Approximate values from a learned model (not first-principles results):

[ML-r2SCAN+U] NiZrF6 (space group R-3), (01-12) surface: ionization energy = 9.1 eV
[ML-r2SCAN+rVV10] alpha-tetraselenium tetranitride, (001) surface: ionization energy = 5.7 eV
[ML-r2SCAN+rVV10] BeSiSb2 (space group I-42d), (110) surface: ionization energy = 4.9 eV
[ML-DFT-r2SCAN] InGaO3 (space group R-3), (0001) surface: ionization energy = 6.7 eV